Output of a DFT surrogate for possibly hypothetical materials (not simulated directly)

[ML-r2SCAN] Bi2ZnZrO6 (Cmc2_1, orthorhombic), pair of Bi_Zr and Zr_Bi antisite defects, charge: 0: total energy change on exchanging the positions of two nearby atoms = 1.1 eV
[ML-r2SCAN] ScAu3Ge (P4/nmm, tetragonal), pair of Au_Ge and Ge_Au antisite defects, charge: 0: total energy change on exchanging the positions of two nearby atoms = 0.4 eV
[ML-r2SCAN] MnY4OS6 (P63mc), Mn–Y antisite pair, charge: 0: total energy change on exchanging the positions of two nearby atoms = 1.5 eV
[ML-r2SCAN] Mg3TiNi2 (Fd-3m), Mg and Ti on each other's sites, charge: 0: total energy change on exchanging the positions of two nearby atoms = 1.4 eV
[ML-r2SCAN+U] VMoC5 (Cm), Mo and V on each other's sites, charge: 0: total energy change on exchanging the positions of two nearby atoms = -0.2 eV
[ML-r2SCAN] AlB3C3 (P21/c), B and C on each other's sites, charge: 0: total energy change on exchanging the positions of two nearby atoms = 1.1 eV
[ML-r2SCAN] AgAu4Zn3 (I4/mmm), Zn and Au on each other's sites, charge: 0: total energy change on exchanging the positions of two nearby atoms = 0.2 eV
[ML-r2SCAN] BaBe4SnO7 (P6_3mc, hexagonal), pair of Be_Sn and Sn_Be antisite defects, charge: 0: total energy change on exchanging the positions of two nearby atoms = 2.6 eV
[ML-r2SCAN] SrNiGe (Pnma), Ge and Ni on each other's sites, charge: 0: total energy change on exchanging the positions of two nearby atoms = 1.8 eV
[ML-r2SCAN] CrNa2O4 (I4_1/a, tetragonal), pair of Na_Cr and Cr_Na antisite defects, charge: 0: total energy change on exchanging the positions of two nearby atoms = 5.8 eV
[ML-r2SCAN+U] Ra2UPuO6 (Fm-3m, cubic), pair of U_Ra and Ra_U antisite defects, charge: 0: total energy change on exchanging the positions of two nearby atoms = 4.0 eV
[ML-r2SCAN] Cr3Te3Se4S8 (C2/m, monoclinic), pair of Te_Se and Se_Te antisite defects, charge: 0: total energy change on exchanging the positions of two nearby atoms = 0.1 eV
[ML-r2SCAN] ScIr3C4 (P63/m), C and Ir on each other's sites, charge: 0: total energy change on exchanging the positions of two nearby atoms = 3.4 eV
[ML-r2SCAN+rVV10] NiTeS3 (R-3, rhombohedral), pair of Te_S and S_Te antisite defects, charge: 0: total energy change on exchanging the positions of two nearby atoms = 0.8 eV
[ML-r2SCAN] Zr3C (P6_3/mmc, hexagonal), pair of Zr_C and C_Zr antisite defects, charge: 0: total energy change on exchanging the positions of two nearby atoms = 5.8 eV
[ML-r2SCAN+rVV10] Mn2SnTe3 (Imm2, orthorhombic), pair of Mn_Sn and Sn_Mn antisite defects, charge: 0: total energy change on exchanging the positions of two nearby atoms = 0.4 eV
[ML-r2SCAN] Y3NbCo8 (R3m, rhombohedral), pair of Y_Nb and Nb_Y antisite defects, charge: 0: total energy change on exchanging the positions of two nearby atoms = -0.2 eV
[ML-r2SCAN] Ba2PbSi2O7 (P-42_1m, tetragonal), pair of Si_Pb and Pb_Si antisite defects, charge: 0: total energy change on exchanging the positions of two nearby atoms = 4.5 eV
[ML-r2SCAN] InTaO2 (Pmm2, orthorhombic), pair of In_Ta and Ta_In antisite defects, charge: 0: total energy change on exchanging the positions of two nearby atoms = 4.5 eV
[ML-r2SCAN+rVV10] Hg4CdSe5 (R3m, rhombohedral), pair of Hg_Cd and Cd_Hg antisite defects, charge: 0: total energy change on exchanging the positions of two nearby atoms = -0.1 eV
[ML-r2SCAN] zinc germanium nitride (Pna2_1, orthorhombic), pair of Ge_Zn and Zn_Ge antisite defects, charge: 0: total energy change on exchanging the positions of two nearby atoms = 2.0 eV
[ML-r2SCAN] Nd24C2O35 (P-1), C and Nd on each other's sites, charge: 0: total energy change on exchanging the positions of two nearby atoms = 5.4 eV
[ML-r2SCAN] MgPt (P4/mmm, tetragonal), pair of Mg_Pt and Pt_Mg antisite defects, charge: 0: total energy change on exchanging the positions of two nearby atoms = 2.8 eV
[ML-r2SCAN+rVV10] SrSn2Sb6Te12 (P6_3mc, hexagonal), pair of Sn_Sb and Sb_Sn antisite defects, charge: 0: total energy change on exchanging the positions of two nearby atoms = -0.1 eV
[ML-r2SCAN+U] double perovskite Y2CoRuO6, pair of Ru_Co and Co_Ru antisite defects, charge: 0: total energy change on exchanging the positions of two nearby atoms = 0.9 eV
[ML-r2SCAN] CaN4 (I4/mmm), N and Ca on each other's sites, charge: 0: total energy change on exchanging the positions of two nearby atoms = 5.7 eV
[ML-r2SCAN] niobium arsenide (I4_1md, tetragonal), pair of Nb_As and As_Nb antisite defects, charge: 0: total energy change on exchanging the positions of two nearby atoms = 6.3 eV
[ML-r2SCAN] Sr2DyTaO6 (P2_1/c, monoclinic), pair of Dy_Sr and Sr_Dy antisite defects, charge: 0: total energy change on exchanging the positions of two nearby atoms = 1.6 eV
[ML-r2SCAN] Zr2RuAu (P4/mmm, tetragonal), pair of Au_Zr and Zr_Au antisite defects, charge: 0: total energy change on exchanging the positions of two nearby atoms = 1.2 eV
[ML-r2SCAN] BaFeGe (P4/nmm, tetragonal), pair of Ba_Fe and Fe_Ba antisite defects, charge: 0: total energy change on exchanging the positions of two nearby atoms = 4.1 eV
[ML-r2SCAN] Sb2S6O21 (P-1, triclinic), pair of Sb_S and S_Sb antisite defects, charge: 0: total energy change on exchanging the positions of two nearby atoms = 2.3 eV
[ML-r2SCAN] VFe6Ge6 (P6/mmm, hexagonal), Fe–V exchange defect, charge: 0: total energy change on exchanging the positions of two nearby atoms = 1.3 eV